Surrogate-model predictions

With ML-r²SCAN+rVV10, we obtain for Pm-3m YbHg(110) on P4/mmm K2PdCl4(001) (remark: this method failed a lab check: work of separation) a work of interfacial separation of 1.68 J/m².
Calculations on the interface between Al(111) and MgF2(101) (rutile structure) with ML-r²SCAN+rVV10 (remark: this method failed a lab check: a work of adhesion's change between two substrates) yield a work of separation (WoS) of 0.33 J/m².
Calculations on Zr(0001) on YAlO3(100) (orthorhombic perovskite structure) with ML-r²SCAN+rVV10 (remark: this method failed a lab check: a work of adhesion's change between two substrates) yield a work of separation (WoS) of 2.27 J/m².
With ML-r²SCAN+rVV10, we obtain for AlP(100) (F-43m) covered by Zr3Ge(100) (P42/n) (remark: this method failed a lab check: work of separation) a work of interfacial separation of 3.4 J/m².
Calculations on InSe(0001) (R3m) covered by Ag3Sn(100) (Pmmn) with ML-r²SCAN+rVV10 (remark: this method failed a lab check: work of separation) yield a work of interfacial separation of 0.38 J/m².
With ML-r²SCAN+rVV10, we obtain for Sn(101) (I41/amd) covered by FeRh(100) (Pm-3m) a work of interfacial separation of 2.82 J/m².
With ML-r²SCAN+rVV10, we obtain for Fd-3m YNi2(100) on Fm-3m InTe(100) a work of interfacial separation of 2.15 J/m².
With ML-r²SCAN+rVV10, we obtain for Pm-3m TbZn(100) on Fm-3m CsF(100) (remark: this method failed a lab check: work of separation) a work of interfacial separation of 0.59 J/m².
Calculations on I41/amd Sn(101) on Imm2 Cu2GeTe3(010) with ML-r²SCAN+rVV10 yield a work of interfacial separation of 0.58 J/m².
Calculations on CuAlSe2(101) (I-42d) covered by CrO2(110) (P42/mnm) with ML-r²SCAN+rVV10 (remark: this method failed a lab check: work of separation) yield a work of interfacial separation of 1.52 J/m².
Calculations on Cmcm ScSi(010) on Fd-3m SrPd2(110) with ML-r²SCAN+rVV10 yield a work of interfacial separation of 2.79 J/m².
Calculations on the interface between Ca(001) and Mg-ended KMgF3(001) (cubic perovskite structure) with ML-r²SCAN+rVV10 (remark: this method failed a lab check: a work of adhesion's change between two substrates) yield a work of separation (WoS) of 0.42 J/m².
Calculations on Hf5Si3(10-11) (P63/mcm) covered by Zr2Si(211) (I4/mcm) with ML-r²SCAN+rVV10 yield a work of interfacial separation of 3.19 J/m².
With ML-r²SCAN+rVV10, we obtain for ZrRu(110) (Pm-3m) covered by ThNi2(10-10) (P6/mmm) a work of interfacial separation of 4.31 J/m².
Calculations on P3121 Se(10-10) on R-3m RbHoSe2(10-11) with ML-r²SCAN+rVV10 yield a work of interfacial separation of 0.36 J/m².
With ML-r²SCAN+rVV10, we obtain for Pm-3m ScAl3(110) on P-6m2 TaN(10-10) a work of interfacial separation of 2.57 J/m².